Compound	Symmetry	Theory	Result
Al2 Ge1 Te1	I-42d, No. 122	ML-r²SCAN+rVV10	predicted derivative of the smallest direct gap with respect to ln V 1.61 eV
Be2 Mg1 Mn1 Te4	P1, No. 1	ML-r²SCAN+rVV10 shifted to the HSE06 gap	energy at which direct absorption first reaches 1 per micrometre 3.06 eV